Approximate values from a learned model (not calculations):

With ML-HSE, we obtain for C on B's site in BN (space group P63/mmc) (remark: further charges may be stable) an ε(0/1−) − Ev of 5.18 eV.